Learned estimates of DFT results

With ML-r2SCAN, we obtain for AlBaLaO₄ (space group P1̄) (T = 300 K) an isotopically pure lattice thermal conductivity of 1.72 W/(m K).
With ML-r2SCAN+rVV10, we obtain for Ca₂OSb₂Sr₂ (space group I4/mmm) (T = 300 K) an isotopically pure lattice thermal conductivity of 4.2 W/(m K).
Calculations on CsS₃Ta (space group Imm2) (T = 300 K) with ML-r2SCAN+rVV10 yield an isotopically pure lattice thermal conductivity of 1.29 W/(m K).
Calculations on Ba₂BrHO (space group P3m1) (T = 300 K) with ML-r2SCAN+rVV10 yield an isotopically pure lattice thermal conductivity of 4.2 W/(m K).
Calculations on BiO₄Sc (space group Cmmm) (temperature: 300) with ML-r2SCAN yield a mean lattice thermal conductivity with one isotope of each element at 300 K by the Boltzmann equation in r2SCAN of 23.6 W/(m K).
Calculations on Al₄H₃MgPS₄ (space group Pca2₁) (temperature: 300) with ML-r2SCAN yield a mean lattice thermal conductivity with one isotope of each element at 300 K by the Boltzmann equation in r2SCAN of 10.7 W/(m K).
With ML-r2SCAN+rVV10, we obtain for TlAu3Se2 (space group P-3m1) (at 300 K) an isotopically pure lattice thermal conductivity of 0.45 W/(m K).
Calculations on Mg₈S₅Te₅Zn₂ (space group R3m) with ML-r2SCAN+rVV10 yield a mean lattice thermal conductivity with one isotope of each element at 300 K by the Boltzmann equation in r2SCAN of 8.8 W/(m K).
Calculations on O₄PtSn (space group Cmmm) (T = 300 K) with ML-r2SCAN yield an isotopically pure lattice thermal conductivity of 45 W/(m K).
With ML-r2SCAN, we obtain for O₁₂TeY₆ (space group R3̄) (T = 300 K) an isotopically pure lattice thermal conductivity of 6.6 W/(m K).
With ML-r2SCAN, we obtain for Ga₅NO₆ (space group C2/m) a mean lattice thermal conductivity with one isotope of each element at 300 K by the Boltzmann equation in r2SCAN of 16.6 W/(m K).
With ML-r2SCAN, we obtain for SrBi4Sn3O13 (space group P63) (temperature: 300) a mean lattice thermal conductivity with one isotope of each element at 300 K by the Boltzmann equation in r2SCAN of 1.11 W/(m K).